Every entry in this file is a machine-learned estimate of what the listed functional would return, not a calculated or measured result. Some random noise has been added.

For reference, the surrogate HSE06 defect-defect binding energy for the nearest-neighbour configuration of one Pt atom in an interstitial position and interstitial Cr in θ-Al2O3 (remark: all defects neutral) is 1.8 eV.
We report the surrogate HSE06 pair dissociation energy (energy needed to split the neutral pair into isolated neutral defects) for the defect formed when the V_Cd defect captures an extra Ni atom between lattice sites in CdTe as about 2.2 eV.
For S on the Sb sublattice immediately neighbouring the P_Sb substitutional defect in zinc-blende GaSb, surrogate HSE06 gives the pair binding energy (energy of the isolated neutral defects minus that of the neutral pair) as about 0.40 eV.
For AlN containing a single C atom replacing N and Li at an interstitial site as nearest neighbours, the surrogate HSE06 pair binding strength (energy by which the neutral pair lies below its separate neutral constituents) is about 4.03 eV.
At the surrogate HSE06 level, the association energy (energy released on pairing, with all species neutral) for GaAs (F-43m) containing a vacancy on the As sublattice and the Se_As substitutional defect as nearest neighbours is about 0.91 eV.
The value we adopt for the surrogate HSE06 binding energy (neutral pair relative to its separate neutral parts, positive if bound) of the Ga_Zr substitutional defect as a nearest neighbour of a vacancy left by a missing Si atom in zircon, ZrSiO4 is 0.00 eV.
In the surrogate HSE06 description of C occupying one Si site as a nearest neighbour of one H atom in an interstitial position in Si2N2O, the pair binding strength (energy by which the neutral pair lies below its separate neutral constituents) is 2.5 eV.
